# Estimates from a network trained on simulations for possibly hypothetical materials (not simulated directly)

compound; symmetry; system; theory; remark; ΔHf (EF = E_VBM + Eg/2) [eV]
SnSrSe3; Pnma, no. 62; Se-on-Sn antisite defect, at the defect's most favorable μ limit; ML-r2SCAN with HSE06 band edges; further charges may be stable; 1.24
rubidium dititanate; P-43m, no. 215; O-site Cl, at the defect's most favorable μ limit; ML-r2SCAN with HSE06 band edges; further charges may be stable; 0.54
SnZrCa2O6; R3, no. 146; Zr-site vanadium, at the defect's most favorable μ limit; ML-r2SCAN with HSE06 band edges; further charges may be stable; 0.70
indium vanadate; P2/c, no. 13; In-site Zn, at the defect's most favorable μ limit; ML-r2SCAN with HSE06 band edges; further charges may be stable; 1.22